AlP in F-43m, C interstitial by an ML model of the study of a defect (r2SCAN, against HSE06's band edges) (remark: further charges may be stable) -> defect formation energy at mid-gap under the most favorable growth conditions 4.44 eV
ZrCrLi₂S₄(0 0 1) slab in P2/m by ML-DFT-r2SCAN -> Ead of F using r²SCAN -1.21 eV
Ag₂MoO₄(110) on top of 4H SiC(0001)B, fit 2 by ML-r2SCAN+rVV10 (remark: this method failed a lab check) -> separation work 2.88 J/m²
CuAlSe₂(101)/ZnV₂O₆(201) heterojunction by ML-r2SCAN+rVV10 with HSE06 band edges -> valence band offset ΔEv (positive if lower in ZnV₂O₆) 2.67 eV
Si₀.₇Mg₀.₃O₁.₇ on an AlGaAs₂ substrate by ML-r2SCAN with hybrid band edges (remark: a learned potential made the glass; this method failed a lab check) -> ΔEc (Si₀.₇Mg₀.₃O₁.₇ minus AlGaAs₂) 2.29 eV
Al₈Fe₇LiO₁₆ in P1 by ML-DFT-r2SCAN -> optical dielectric constant calculated with r2SCAN 5.07
Re₂Co in Immm, neutral Re vacancy, rhenium-rich environment by ML-DFT-r2SCAN -> E_form 2.76 eV
C2/c LuNbO4(010) on P-3m1 SrZn2As2(0001) by ML-r2SCAN+rVV10 with HSE06 band edges -> valence band offset ΔEv (positive if lower in SrZn₂As₂) -4.31 eV
MgBaGe2P4 in I-4, (101) surface by ML-r2SCAN+rVV10 -> specific surface energy 0.78 J/m²
CoFe2N3 in Imm2 by ML-DFT-PBEsol -> estimated electronic band gap 0.00 eV
B₀.₆₆Si₀.₂₈Y₀.₀₆O₁.₁₁₃N₀.₃₅₁ glass by ML-DFT-r2SCAN (remark: a learned potential made the glass) -> static dielectric constant 4.92
ordered Hf₀.₅Ti₀.₅O₂ in P-1, H interstitial by ML-DFT-HSE06 (remark: further charges may be stable) -> (1+/0) thermodynamic transition level above the valence band edge 3.89 eV
InSb/CdS0.0625Te0.9375 on CdTe(001) by ML-HSE06 + SOC (remark: this method failed a lab check) -> valence band offset ΔEv (positive if lower in CdS₀.₀₆₂₅Te₀.₉₃₇₅) 0.69 eV
LiZn(110) on top of MgH₂(100) by ML-r2SCAN+rVV10 (remark: this method failed a lab check) -> separation work 1.04 J/m²
MgRb₂Si₅S₁₂ in P2/c, Rb vacancy by ML-r2SCAN with HSE06 band edges (remark: further charges may be stable) -> (0/1-) thermodynamic transition level above the valence band edge 0.80 eV
Tm₂GaSi₆Ni₁₄Te in Amm2 by ML-DFT-HSE06 (remark: 4f levels left out) -> estimated electronic band gap 0.00 eV